Estimated by a model fitted to DFT

According to ML-predicted hybrid DFT (HSE06), Ge on La's site next to Ti on La's site in hexagonal La2O3 (space group P-3m1) has a binding energy for Ge_La′′′ + Ti_La^{×} ⇌ (Ge_La-Ti_La)′′′ (energy released on pairing) of 0.44 eV.
At the ML-estimated hybrid DFT (HSE06) level, a substitutional zinc dopant next to a substitutional carbon dopant (Zn_Ge–C_Ge) in diamond-cubic Ge shows a binding energy for C_Ge^{×} + Zn_Ge′′ ⇌ (C_Ge-Zn_Ge)′′ (energy released on pairing) of 0.4 eV.
At the ML-hybrid DFT (HSE06) level, a carbon atom occupying a sulfur lattice site next to a beryllium atom occupying a molybdenum lattice site (C_S–Be_Mo) in 2H-MoS2 (space group #194) shows a binding energy for Be_Mo^{×} + C_S^{×} + h⁺ ⇌ (Be_Mo-C_S)^{•} (energy released on pairing) of 1.52 eV.
According to ML-predicted hybrid DFT (HSE06), a tungsten atom occupying a zirconium lattice site next to an indium atom occupying a zirconium lattice site (W_Zr–In_Zr) in monoclinic ZrO2 has a binding energy for Fermi level at the host's own trapped hole's level (energy released on pairing) of 0.01 eV.
According to ML-predicted hybrid DFT (HSE06), a rhenium atom occupying a zinc lattice site next to a calcium atom occupying an indium lattice site (Re_Zn–Ca_In) in monoclinic InGaZnO4 (space group #10) (alloy with ordered site occupancy) has a binding energy for Fermi level in the middle of the gap (energy released on pairing) of 0.95 eV.
At the surrogate hybrid DFT (HSE06) level, a strontium atom occupying a gallium lattice site next to an aluminum atom occupying a gallium lattice site (Sr_Ga–Al_Ga) in wurtzite GaN shows a binding energy for neutral pair from neutral constituents (energy released on pairing) of 0.13 eV.
According to estimated hybrid DFT (HSE06), the chromium interstitial next to a strontium atom occupying a hafnium lattice site (Cr_i–Sr_Hf) in polar orthorhombic HfO2 (space group #29) has a binding energy for Sr_Hf′′ + Cr_i^{×} ⇌ (Sr_Hf-Cr_i)′′ (energy released on pairing) of 0.43 eV.
According to ML-estimated hybrid DFT (HSE06), the oxygen interstitial next to the sodium interstitial (O_i–Na_i) in diamond cubic Si has a binding energy for Fermi level at the conduction band minimum (energy released on pairing) of 0.35 eV.
According to ML-hybrid DFT (HSE06), the zinc vacancy next to a selenium atom occupying an oxygen lattice site (V_Zn–Se_O) in B4 ZnO has a binding energy for Se_O^{•} + V_Zn^{•} ⇌ (Se_O-V_Zn)^{••} (energy released on pairing) of 4.35 eV.
At the ML-estimated hybrid DFT (HSE06) level, the indium vacancy next to a tantalum atom occupying an indium lattice site (V_In–Ta_In) in bixbyite In2O3 (space group #206) shows a binding energy for neutral pair from neutral constituents (energy released on pairing) of 3.04 eV.
At the ML-estimated hybrid DFT (HSE06) level, a tellurium atom occupying a carbon lattice site next to a gallium atom occupying a silicon lattice site (Te_C–Ga_Si) in 4H-SiC (space group #186) shows a binding energy for Ga_Si′ + Te_C^{×} ⇌ (Ga_Si-Te_C)′ (energy released on pairing) of 0.39 eV.
According to estimated hybrid DFT (HSE06), the nitrogen vacancy next to a silver atom occupying an aluminum lattice site (V_N–Ag_Al) in wurtzite AlN has a binding energy for Ag_Al′′ + V_N^{•} ⇌ (Ag_Al-V_N)′ (energy released on pairing) of 2.85 eV.
At the estimated hybrid DFT (HSE06) level, the fluorine interstitial next to a tantalum atom occupying a germanium lattice site (F_i–Ta_Ge) in rutile GeO2 (space group #136) shows a binding energy for Ta_Ge^{•} + F_i^{×} ⇌ (Ta_Ge-F_i)^{•} (energy released on pairing) of 0.41 eV.
At the ML-estimated hybrid DFT (HSE06) level, the gallium vacancy next to an antimony atom occupying a gallium lattice site (V_Ga–Sb_Ga) in beta-Ga2O3 shows a binding energy for neutral pair from neutral constituents (energy released on pairing) of 5.41 eV.
According to ML-hybrid DFT (HSE06), a sodium atom occupying an aluminum lattice site next to a magnesium atom occupying an aluminum lattice site (Na_Al–Mg_Al) in θ-Al2O3 has a binding energy for neutral pair from neutral constituents (energy released on pairing) of 0.84 eV.
According to ML-hybrid DFT (HSE06), B on Si's site next to Ga on O's site in alpha-quartz SiO2 (space group P3221) has a binding energy for B_Si^{×} + Ga_O^{•} ⇌ (B_Si-Ga_O)^{•} (energy released on pairing) of 4.59 eV.